Approximate values: calculated results with some random noise added.

Turning to Sn substituting for Si in atomic layer 1 of the interface between amorphous Ti<sub>0.50</sub>Si<sub>0.50</sub> and Si (site 1, coordinated by 3 Ti and 3 Si, sample 7), the approximate r²SCAN (VASP, relaxed) shift of the electron barrier amounts to about 0.00 eV.
If you need the shift of the electron barrier for sample 3 of the contact of amorphous Ni<sub>0.50</sub>Si<sub>0.50</sub> on silicon with Si replaced by B at plane 2, site 2 (4 Si neighbours), approximate HSE06 + spin-orbit coupling gives 0.4 eV.
For an amorphous Ti<sub>0.33</sub>(Si,Ge)0.67 contact to Si<sub>0.5</sub>Ge<sub>0.5</sub> with As replacing Ge at film site 5 (neighbors: 3 Ti + 2 Si, sample 3), we find the approximate r²SCAN (VASP, relaxed) shift of the electron barrier to be about 0.20 eV.
Evaluating the shift of the electron barrier for sample 2 of the contact of amorphous Ti<sub>0.50</sub>Ge<sub>0.50</sub> on germanium with Ge replaced by As at plane 3, site 1 (4 Ge neighbours) with approximate r²SCAN (VASP, unrelaxed, k points: 8) gives -0.41 eV.
Method: approximate HSE06 + spin-orbit coupling; property: shift of the electron barrier; structure: substitutional S on Ge site 5 of plane 4, with 1 Ge and 3 Si nearest neighbors, in wide sample 3 of an amorphous Ti<sub>0.50</sub>(Si,Ge)0.50 contact to Si<sub>0.5</sub>Ge<sub>0.5</sub>; value: about -0.30 eV.
Entry for S substituting for Ge in the amorphous layer at the Ti<sub>0.50</sub>(Si,Ge)0.50/Si<sub>0.5</sub>Ge<sub>0.5</sub> interface (site 3, coordinated by 4 Ti and 3 Si, wide sample 3): approximate r²SCAN (Ansatz, on VASP's structure) shift of the electron barrier = about 0.03 eV.
Approximate r²SCAN (Ansatz, unrelaxed) puts the shift of the electron barrier for S substituting for Ge in the amorphous layer at the Ti<sub>0.50</sub>(Si,Ge)0.50/Si<sub>0.5</sub>Ge<sub>0.5</sub> interface (site 3, coordinated by 4 Ti and 3 Si, wide sample 3) at about -0.08 eV.
At the approximate HSE06 (Ansatz, unrelaxed) level, the shift of the electron barrier for sample 2 of the contact of amorphous Co<sub>0.50</sub>Si<sub>0.50</sub> on silicon with Si replaced by P at plane 4, site 1 (4 Si neighbours) is -1.08 eV.
Density functional theory with approximate r²SCAN (VASP, relaxed, datasets: semicore) puts the shift of the electron barrier for the amorphous Ti<sub>0.62</sub>(Si,Ge)0.38 contact to Si<sub>0.5</sub>Ge<sub>0.5</sub> with Ge replaced by S in the film (sample 3, site 8, neighbours: 9 Ti) at about 0.0 eV.
